ML-r²SCAN with HSE06's shift predicts that amorphous Ti56B24Y20 oxide (remark: a learned potential made the glass; this method failed a lab check) has an estimated Tauc gap of 4.22 eV.

ML-r²SCAN+rVV10 predicts that Fm-3m LiF(100) deposited on R-3m As(0001) (remark: this method failed a lab check) has a work of separation of 0.28 J/m².

ML-DFT-r2SCAN gives Cd2SeTe(001) with a PtCoO2 overlayer an interface energy of -1.27 J/m².

ML-DFT-r2SCAN gives NaLaTa2O7 [I-4m2] a bulk modulus of 109 GPa.

ML-r²SCAN+rVV10 predicts that the (041) facet of ThGe [Cmcm] has a work function of 3.36 eV.

ML-HSE06+D3 gives tellurium disulfide [R-3m] (remark: without LO-TO splitting) a top optical phonon of 320 cm-1.

an ML model of a dielectric-dependent hybrid + SOC predicts that the β-Al1.25In0.25Ga0.5O3/β-(Al0.625Ga0.375)2O3 heterojunction (substrate: β-Al0.25Ga1.75O3(001)) (remark: this method failed a lab check) has an electron barrier from the first layer into the second of 0.45 eV.

ML-r²SCAN+rVV10 gives KAl3Ge [P4/nmm] an estimated band gap of 0.00 eV.

ML-r²SCAN with HSE06 band edges predicts that a Cl dopant on an O site (Cl_O) in SrCa5O6 [C2/m] (in the growth that favours it most) (remark: further charges may be stable) has a formation energy with Fermi level in mid gap of 0.53 eV.

ML-DFT-r2SCAN predicts that Mg2Al2O5 [Cm] has a hole mass of 3.18 m_e.

ML-DFT-r2SCAN gives Ir alloyed with Li (T = 550 K) a free energy of segregation to grain boundaries of -0.38 eV.

ML-HSE06 + SOC predicts that the ZnSe/Zn0.4375Mg0.5625S0.9375Te0.0625 heterojunction (substrate: GaAs(001)) (remark: this method failed a lab check) has a hole barrier from the first layer into the second of 0.58 eV.